Crystal  Symmetry  Case  Theory  Defect formation energy [eV]
CuPd6Ru  P4/mmm  neutral Cu vacancy (V_Cu), Cu-rich conditions  ML-DFT-r2SCAN  1.19
Sr2NiTiO6  Fm-3m  neutral O vacancy, O-rich  ML-r2SCAN+U  0.78
Ni3Cd2Sn  Fmm2  neutral Cd vacancy, Cd-rich  ML-DFT-r2SCAN  1.04
ZnK6O4  P6_3mc  neutral O vacancy (V_O), O-rich conditions  ML-DFT-r2SCAN  4.49
Zn3BN3  P21/c  neutral N vacancy, N-rich  ML-DFT-r2SCAN  2.07
Ra2SeS  R-3m  neutral Ra vacancy (V_Ra), Ra-rich conditions  ML-r2SCAN+rVV10  7.16
Ru2Pd2Al2ScLa  Imm2  neutral Pd vacancy (V_Pd), Pd-rich conditions  ML-DFT-r2SCAN  2.23
Co5Y3O12  Ia-3d  neutral Co vacancy (V_Co), Co-rich conditions  ML-DFT-r2SCAN  5.11
HfY3Si4  P4/mmm  neutral Y vacancy (V_Y), Y-rich conditions  ML-DFT-r2SCAN  3.17
CaNi2As2  I4/mmm  neutral Ni vacancy, Ni-rich  ML-DFT-r2SCAN  0.33
Mg4B6O12Se  I-43m  neutral O vacancy (V_O), O-rich conditions  ML-DFT-r2SCAN  6.66
Bi2Zr2Sr5Te3O9  P2/m  neutral Bi vacancy (V_Bi), Bi-rich conditions  ML-DFT-r2SCAN  1.72
tin monoxide  C2/m  neutral O vacancy (V_O), O-rich conditions  ML-r2SCAN+U  4.17
MnZrO4  P2/c  neutral O vacancy, O-rich  ML-DFT-r2SCAN  3.00
Pd9Cu2Ga3V3Ta  P1  neutral Cu vacancy (Vac_Cu), Cu-rich conditions  ML-DFT-r2SCAN  0.91
C21H36O8  P1  neutral O vacancy (V_O), O-rich conditions  ML-DFT-r2SCAN  2.35
InBa3P3  Pnma  neutral In vacancy (V_In), In-rich conditions  ML-DFT-r2SCAN  2.98
ScNb2Ga2  P4/mbm  neutral Nb vacancy, Nb-rich  ML-DFT-r2SCAN  2.67
ZnNi  P6/mmm  neutral Zn vacancy (V_Zn), Zn-rich conditions  ML-DFT-r2SCAN  1.84
Ni16LiSi24Te8  R-3m  neutral Ni vacancy (V_Ni), Ni-rich conditions  ML-r2SCAN+rVV10  1.95
chromium(III) telluride  C2/m  neutral Te vacancy (V_Te), Te-rich conditions  ML-r2SCAN+rVV10  2.01
Mg2Ag5Zn5  Pmmm  neutral Mg vacancy, Mg-rich  ML-DFT-r2SCAN  1.20
Bi7BRh7S8  P2_13  neutral S vacancy (V_S), S-rich conditions  ML-DFT-r2SCAN  2.34
HfEuN2  R-3m  neutral N vacancy (V_N), N-rich conditions  ML-DFT-r2SCAN  3.87